Wherever a method is named below, the value is a machine-learned estimate of what it would give, not a calculation or measurement. Some random noise has been added.

Result for MoC(10-10) (tungsten carbide structure) covered first with 7.3 N atoms per square nanometre and then with Pd(111) (remark: this method has passed no lab check, and failed one on pairs that react), ML-estimated r2SCAN+rVV10 level, relaxed work of adhesion: 2.9 J m-2.
The ML-estimated r2SCAN+rVV10 result for the work of separation (relaxed, with the impurity staying on whichever surface gives the lower energy) of the Ag(001)/WSi2(001) (molybdenum disilicide structure) boundary decorated with O at 10.8 atoms per nm² (remark: this method has passed no lab check, and failed one on pairs that react) is 0.62 J m-2.
For reference, the ML-estimated r2SCAN relaxed interfacial work of separation for an overlayer of Ir(111) on TiO2(101) (rutile structure) with N at 10.0 atoms per nm² at the buried interface (remark: not checked against measurements) is 0.0 J m-2.
In the case of a layer of V(110) on a substrate of NiSi2(110) (fluorite structure) with 1.2e15 F atoms per square centimetre sandwiched between them (remark: this method has passed no lab check, and failed one on pairs that react), the interfacial work of separation from ML-estimated r2SCAN+rVV10 is about 0.41 J m-2.
If you need the work of separation after relaxation for the interface between Mo(110) and V-terminated V3Si(001) (A15 structure) containing C at 0.42 monolayer coverage (remark: this method has passed no lab check, and failed one on pairs that react), ML-estimated r2SCAN+rVV10 gives 4.5 J m-2.
For Au(111)/Co-terminated CoSi(111) (FeSi structure) with B at an areal density of 9.0 nm^-2 between film and substrate (remark: this method has passed no lab check, and failed one on pairs that react), the ML-estimated r2SCAN+rVV10 work of separation after relaxation is 1.73 J m-2.
As for an interface holding 1.3e15 atoms/cm² of Cl between Ru(0001) and Ni2B(101) (CuAl2 structure) (remark: this method has passed no lab check, and failed one on pairs that react), the relaxed work of separation (impurity left on the energetically preferred surface) with ML-estimated r2SCAN+rVV10 comes out at 2.3 J m-2.
Our ML-estimated r2SCAN+rVV10 estimate of the relaxed work of separation (impurity left on the energetically preferred surface) for the Ag(001)/IrO2(100) (rutile structure) stack with a sheet density of 1.3e15 S atoms per cm² between the layers (remark: this method has passed no lab check, and failed one on pairs that react) is about 1.7 J m-2.
For the interface between Bi(0001) and TaN(10-10) (tungsten carbide structure) containing 9.9 atoms/nm² of H (remark: not checked against measurements), the work of separation expected from ML-estimated r2SCAN is about 0.1 J m-2.
ML-estimated r2SCAN predicts the work of separation for the Ni(001)/YF3(111) (β-YF3 structure) junction incorporating S at a dose of 6.7e14 cm^-2 (remark: not checked against measurements) to be about 0.10 J m-2.
The ML-estimated r2SCAN+rVV10 value of the work of separation after relaxation for Cu(111) on Ti-terminated Ti5Si3(10-11) (Mn5Si3 structure) with 1/3 ML of N trapped beneath the film (remark: this method has passed no lab check, and failed one on pairs that react) is 2.0 J m-2.
The ML-estimated r2SCAN+rVV10 number for the interfacial work of separation (both surfaces relaxed, impurity retained by the one that binds it more strongly) of the Ag(001)-on-NbSi2(11-21) (C40 structure) interface carrying F at a coverage of 1/2 ML (remark: this method has passed no lab check, and failed one on pairs that react) is 1.0 J m-2.
With the ML-estimated r2SCAN+rVV10 functional, the relaxed film-substrate work of separation for an overlayer of Pd(001) on VB(101) (CrB structure) with S impurities at 7.4e14 cm⁻² at the buried interface (remark: this method has passed no lab check, and failed one on pairs that react) works out to 1.7 J m-2.
The work of separation obtained with ML-estimated r2SCAN+rVV10 for the In(101)-on-ZrO2(111) (baddeleyite structure) interface carrying 8.8 atoms of Al per square nanometre (remark: this method failed a lab check: a work of adhesion's change between two substrates) is 1.15 J m-2.
ML-estimated r2SCAN separation energy per unit area (after relaxation, impurity kept on the side that minimizes the energy) for the Pb(111)/B-terminated VB2(0001) (aluminium diboride structure) interface after the addition of 0.86 ML of B (remark: not checked against measurements): 0.63 J m-2.
The interfacial work of separation (both surfaces relaxed, impurity retained by the one that binds it more strongly) obtained with ML-estimated r2SCAN for the Cu(001)/Al2O3(0001) (corundum structure) boundary decorated with 8.5 atoms of N per square nanometre (remark: not checked against measurements) is about 0.41 J m-2.
The ML-estimated r2SCAN value of the relaxed work of separation (cost per unit area of detaching the film, with the impurity on the more favourable face) for Ag(001)/CoSi2(111) (fluorite structure) with Cr at 8.2 atoms per nm² between film and substrate (remark: not checked against measurements) is 1.8 J m-2.
